Machine-learning estimates, not calculations

We ran ML-r2SCAN+rVV10 on Pm-3m ZrRh3(110) on I4/mmm ZrAl3(001) and found that its interface separation energy is 5.39 J m⁻². When tetragonal TiAl(110)/monoclinic Y2Si2O7(110) is calculated with ML-r2SCAN+rVV10 (remark: this method failed a lab check: work of separation), the interface separation energy is 1.2 J m⁻². We ran ML-r2SCAN+rVV10 on orthorhombic Cu2MgSiSe4(110)/orthorhombic MgSiN2(100) and found that its interface separation energy is 0.88 J m⁻². When cubic LuMg(110)/cubic ZrMo2(111) is calculated with ML-r2SCAN+rVV10, the interface separation energy is 3.57 J m⁻². We ran ML-r2SCAN+rVV10 on tetragonal TiH2(101)/hexagonal Zr5Ge3(10-10) and found that its interface separation energy is 2.69 J m⁻². When R-3m GaGeTe(0001) on Fm-3m K2Pt(111) is calculated with ML-r2SCAN+rVV10, the interface separation energy is 0.27 J m⁻². We ran ML-r2SCAN+rVV10 on hexagonal Re(0001)/hexagonal Sr(0001) and found that its interface separation energy is 2.27 J m⁻². When cubic RuAl(100)/cubic LaZn(100) is calculated with ML-r2SCAN+rVV10, the interface separation energy is 4.47 J m⁻². When hexagonal Y5Si3(0001)/rhombohedral Bi2Te2S(0001) is calculated with ML-r2SCAN+rVV10 (remark: this method failed a lab check: work of separation), the interface separation energy is 2.05 J m⁻². When trigonal PbSb2O6(11-20)/orthorhombic PbO(100) is calculated with ML-r2SCAN+rVV10, the interface separation energy is 0.46 J m⁻². When I41/amd WB(001) on Pm-3m Ti3AlC(100) is calculated with ML-r2SCAN+rVV10, the interface separation energy is 4.15 J m⁻². We ran ML-r2SCAN+rVV10 on cubic ThN(100)/hexagonal Ti3Se4(10-10) and found that its interface separation energy is 1.62 J m⁻². When cubic Pd3Sn(111)/cubic K2Se(111) is calculated with ML-r2SCAN+rVV10 (remark: this method failed a lab check: work of separation), the interface separation energy is 0.68 J m⁻². We ran ML-r2SCAN+rVV10 on W2B(101) (CuAl2 type) with a Zn(0001) overlayer (remark: this method has passed no lab check, and failed one on pairs that react) and found that its work of interfacial separation per unit area is 3.18 J m⁻². When F-43m CdSe(110) on Pm-3m BaSnO3(110) is calculated with ML-r2SCAN+rVV10, the interface separation energy is 1.13 J m⁻². We ran ML-r2SCAN+rVV10 on P63/mmc Ti(0001) on Pmmn Cu3Sn(100) and found that its interface separation energy is 3.59 J m⁻².